ML estimates for materials that may not exist (not calculations).

With ML-DFT-r2SCAN, we obtain for Cu7Ga2HfMg2Sc6 in R-3m a formation enthalpy of -0.29 eV atom⁻¹.